Machine-learning estimates, not calculations

{"formula": "monoclinic hafnium oxide", "sg": "P21/c, monoclinic", "case": "C-Be pair (C_O–Be_i)", "xc": "ML-HSE06", "binding energy ((C_O–Be_i)^{••••••••} from C_O^{••••••} + Be_i^{••}, positive = bound) [eV]": -2.15}
{"formula": "zinc-blende GaAs", "sg": "F-43m", "case": "Li on Ga's site next to interstitial Li", "xc": "ML-estimated HSE06", "binding energy (neutral pair from neutral constituents, positive = bound) [eV]": 1.96}
{"formula": "m-zirconia", "case": "Sn-F pair (Sn_Zr–F_i)", "xc": "ML-HSE06", "binding energy ((Sn_Zr–F_i)^{•} from Sn_Zr^{×} + F_i^{•}, positive = bound) [eV]": 0.12}
{"formula": "2H-MoS2", "sg": "P63/mmc", "case": "Ga on Mo's site next to a vacancy of S", "xc": "surrogate HSE06", "binding energy ((Ga_Mo–V_S)′ from Ga_Mo′ + V_S^{×}, positive = bound) [eV]": 0.85}
{"formula": "corundum (alumina)", "case": "Sc-Li pair (Sc_Al–Li_i)", "xc": "estimated HSE06", "binding energy (Fermi energy at mid-gap, positive = bound) [eV]": 0.12}
{"formula": "cubic scandium oxide", "sg": "Ia-3, cubic", "case": "As-Cu pair (As_O–Cu_i)", "xc": "surrogate HSE06", "binding energy (Fermi energy at mid-gap, positive = bound) [eV]": 1.04}
{"formula": "bixbyite indium oxide", "sg": "Ia-3, cubic", "case": "W-vacancy pair (WIn–VO)", "xc": "estimated HSE06", "binding energy ((W_In–V_O)^{•••••} from W_In^{•••} + V_O^{••}, positive = bound) [eV]": -1.79}
{"formula": "diamond cubic silicon", "sg": "Fd-3m, cubic", "case": "Be-H pair (BeSi–HSi)", "xc": "estimated HSE06", "binding energy (Fermi energy at mid-gap, positive = bound) [eV]": -0.44}
{"formula": "4H-SiC", "sg": "P63mc", "case": "B on Si's site next to interstitial Ni", "xc": "estimated HSE06", "binding energy (Fermi energy at the conduction band edge, positive = bound) [eV]": 0.6}
{"formula": "hexagonal gallium nitride", "case": "In-Ti pair (InGa–TiGa)", "xc": "ML-predicted HSE06", "binding energy (neutral pair from neutral constituents, positive = bound) [eV]": 0.05}
{"formula": "HZO", "sg": "Pc, monoclinic", "case": "Ge-vacancy pair (GeHf–VZr), modeled as an ordered alloy", "xc": "estimated HSE06", "binding energy ((Ge_Hf–V_Zr)′ from Ge_Hf^{×} + V_Zr′, positive = bound) [eV]": 0.6}
{"formula": "2H-aluminum nitride", "case": "As-Na pair (As_N–Na_i)", "xc": "ML-HSE06", "binding energy (Fermi energy at mid-gap, positive = bound) [eV]": 0.22}
{"formula": "beta-gallium oxide", "case": "Al-Nb pair (AlGa–NbGa)", "xc": "surrogate HSE06", "binding energy ((Al_Ga–Nb_Ga)^{•} from Al_Ga^{×} + Nb_Ga^{•}, positive = bound) [eV]": 0.02}
{"formula": "alpha-quartz SiO2", "sg": "P3221", "case": "Hf on Si's site next to Na on Si's site", "xc": "ML-HSE06", "binding energy (Fermi energy at mid-gap, positive = bound) [eV]": 0.69}
{"formula": "alpha-quartz germanium dioxide", "sg": "P3121, trigonal", "case": "vacancy-Mn pair (V_Ge–Mn_i)", "xc": "ML-estimated HSE06", "binding energy (Fermi energy at mid-gap, positive = bound) [eV]": 4.46}